Machine-learning estimates, not calculations

## h-BN (space group P63/mmc, #194), (Se_N + V_B) complex
ML-predicted DFT-HSE06 results
remark: shallow levels aren't counted
(+2/+1) CTL above the VBM: 0.05 eV

## GaAs, (Fe_i + Ga_i) complex
ML-predicted DFT-HSE06 results
remark: shallow levels aren't counted
(+2/+1) CTL above the VBM: 0.42 eV

## HfSiO4 (space group I41/amd), I migration by the interstitial mechanism, zircon-type, charge +1
surrogate DFT-r2SCAN results
migration barrier: 0.29 eV

## ZnSe, migration of the W_Zn–V_Zn pair, doubly positive
ML-estimated DFT-r2SCAN results
migration barrier: 2.03 eV

## BeO (space group P63mc, #186), migration of the P_O–V_O pair, wurtzite, singly positive
ML-predicted DFT-HSE06 results
migration barrier: 3.01 eV

## sapphire (Al2O3), (Li_Al + Zn_Al) complex
ML-DFT-HSE06 results
association energy (Li_Al^0 + Zn_Al^0 -> (Li_Al-Zn_Al)^0, energy cost of separating the pair): 0.54 eV

## ZrO2 (space group P21/c, #14), migration of the C_O–V_O pair, monoclinic, doubly positive
surrogate DFT-r2SCAN results
migration barrier: 2.21 eV

## hexagonal La2O3, (S_O + Na_i) complex
estimated DFT-HSE06 results
remark: shallow levels aren't counted
(+3/+1) CTL above the VBM: 1.92 eV

## AlAs, (Ca_Al + Zr_Al) complex
ML-estimated DFT-HSE06 results
association energy (Fermi energy at the conduction band edge, energy cost of separating the pair): 0.06 eV

## wurtzite ZnO (space group P63mc), C on O's site next to Hf on Zn's site
ML-predicted DFT-HSE06 results
remark: shallow levels aren't counted
(+4/+2) CTL above the VBM: 0.04 eV

## LaAlO3 (space group R-3c, #167), diffusion of interstitial chromium, rhombohedral, triply positive
surrogate DFT-r2SCAN results
migration barrier: 2.06 eV

## Si, (Ag_Si + Sn_Si) complex
ML-predicted DFT-HSE06 results
association energy (Ag_Si^-1 + Sn_Si^0 -> (Ag_Si-Sn_Si)^-1, energy cost of separating the pair): 0.31 eV

## HfO2 (space group Pca21), Zr on Hf's site next to interstitial Co
ML-DFT-HSE06 results
remark: shallow levels aren't counted
(+3/+2) CTL above the VBM: 1.57 eV

## rutile (TiO2), (Re_Ti + Sc_Ti) complex
ML-predicted DFT-HSE06 results
association energy (Re_Ti^+3 + Sc_Ti^-1 -> (Re_Ti-Sc_Ti)^+2, energy cost of separating the pair): 0.28 eV

## InGaZnO4 (space group P2/m, #10), (As_O + Si_Zn) complex, an ordered alloy
surrogate DFT-HSE06 results
remark: shallow levels aren't counted
(+3/+2) CTL above the VBM: 1.04 eV

## 4H-SiC, (Li_C + N_C) complex
surrogate DFT-HSE06 results
association energy (Li_C^-1 + N_C^+1 -> (Li_C-N_C)^0, energy cost of separating the pair): 1.1 eV